Estimated by a model fitted to DFT

Q: What does ML-predicted r2SCAN+rVV10 give for hexagonal Ti<sub>2</sub>GaC(0001) deposited on cubic SnTe(111) (remark: this method failed a lab check: work of separation)?
A: The work of separation per unit area is 2.98 J/m2.

Q: What does ML-predicted r2SCAN+rVV10 give for Sc(0001) on Ta-ended TaN(0001) (ε-TaN structure) (remark: this method has passed no lab check, and failed one on pairs that react)?
A: The interface separation energy is 4.28 J/m2.

Q: What does ML-predicted r2SCAN+rVV10 give for trigonal CaCd<sub>2</sub>As<sub>2</sub>(0001) deposited on cubic RuTe<sub>2</sub>(111)?
A: The work of separation per unit area is 0.94 J/m2.

Task: estimate the ML-predicted r2SCAN+rVV10 result for hexagonal Hf(0001) deposited on cubic Nb<sub>3</sub>Te(111).
Answer: work of separation per unit area 3.68 J/m2

Q: What does ML-predicted r2SCAN+rVV10 give for tetragonal Ni<sub>3</sub>P(110) deposited on tetragonal TaRu(101)?
A: The work of separation per unit area is 3.85 J/m2.

Q: What does ML-predicted r2SCAN+rVV10 give for tetragonal TiH<sub>2</sub>(101) deposited on cubic TaIr<sub>3</sub>(111)?
A: The work of separation per unit area is 3.68 J/m2.

Task: estimate the ML-predicted r2SCAN+rVV10 result for I4/mmm MoSi2(110) on Fm-3m Pt(110).
Answer: work of separation per unit area 4.87 J/m2

Task: estimate the ML-predicted r2SCAN+rVV10 result for Ir(111) on top of N-terminated Ti<sub>3</sub>AlN(111) (antiperovskite structure) (remark: this method has passed no lab check, and failed one on pairs that react).
Answer: interface separation energy 4.33 J/m2

Q: What does ML-predicted r2SCAN+rVV10 give for cubic Pd(111) deposited on rhombohedral KTbS<sub>2</sub>(0001) (remark: this method failed a lab check: work of separation)?
A: The work of separation per unit area is 0.51 J/m2.

Q: What does ML-predicted r2SCAN+rVV10 give for Fm-3m NiSi2(111) on P42/mnm NiF2(110) (remark: this method failed a lab check: work of separation)?
A: The work of separation per unit area is 0.74 J/m2.

Q: What does ML-predicted r2SCAN+rVV10 give for orthorhombic K<sub>2</sub>Se<sub>3</sub>(110) deposited on tetragonal CaMoO<sub>4</sub>(112)?
A: The work of separation per unit area is 0.6 J/m2.

Task: estimate the ML-predicted r2SCAN+rVV10 result for cubic CoSi(100) deposited on rhombohedral PtCoO<sub>2</sub>(11-20).
Answer: work of separation per unit area 2.73 J/m2

Q: What does ML-predicted r2SCAN+rVV10 give for cubic NbIr<sub>3</sub>(111) deposited on rhombohedral Sr<sub>3</sub>V<sub>2</sub>O<sub>8</sub>(0001) (remark: this method failed a lab check: work of separation)?
A: The work of separation per unit area is 1.28 J/m2.

Q: What does ML-predicted r2SCAN+rVV10 give for P63/mmc La(0001) on Pm-3m TiIr3(110)?
A: The work of separation per unit area is 4.4 J/m2.

Task: estimate the ML-predicted r2SCAN+rVV10 result for monoclinic Pt<sub>3</sub>Si(110) deposited on orthorhombic SrSi<sub>6</sub>N<sub>8</sub>(010) (remark: this method failed a lab check: work of separation).
Answer: work of separation per unit area 2.57 J/m2

Task: estimate the ML-predicted r2SCAN+rVV10 result for hexagonal Ru(10-10) deposited on orthorhombic ZrGe<sub>2</sub>(010).
Answer: work of separation per unit area 4.43 J/m2

Q: What does ML-predicted r2SCAN+rVV10 give for CoAl(110) on top of Nb<sub>2</sub>O<sub>5</sub>(100) (B-type pentoxide structure) (remark: this method failed a lab check: a work of adhesion's change between two substrates)?
A: The interface separation energy is 1.25 J/m2.

Q: What does ML-predicted r2SCAN+rVV10 give for hexagonal TaB<sub>2</sub>(10-12) deposited on orthorhombic K<sub>2</sub>Se<sub>3</sub>(110) (remark: this method failed a lab check: work of separation)?
A: The work of separation per unit area is 2.2 J/m2.

Q: What does ML-predicted r2SCAN+rVV10 give for W(110) (Im-3m) deposited on tetragonal NbBO<sub>4</sub>(110) (remark: this method failed a lab check: work of separation)?
A: The work of separation per unit area is 2.53 J/m2.

Task: estimate the ML-predicted r2SCAN+rVV10 result for P4/mmm MnPt(110) on P21/m Nb2Se3(10-1).
Answer: work of separation per unit area 1.41 J/m2

Task: estimate the ML-predicted r2SCAN+rVV10 result for orthorhombic ScSi(010) deposited on orthorhombic V<sub>6</sub>Si<sub>5</sub>(011).
Answer: work of separation per unit area 2.75 J/m2

Task: estimate the ML-predicted r2SCAN+rVV10 result for P213 RhSi(100) on I4/mmm In(001).
Answer: work of separation per unit area 1.8 J/m2

Q: What does ML-predicted r2SCAN+rVV10 give for rhombohedral GeSb<sub>2</sub>Te<sub>4</sub>(0001) deposited on cubic SrF<sub>2</sub>(111)?
A: The work of separation per unit area is 0.27 J/m2.

Task: estimate the ML-predicted r2SCAN+rVV10 result for orthorhombic ZrSi<sub>2</sub>(021) deposited on tetragonal CoPt(001).
Answer: work of separation per unit area 4.29 J/m2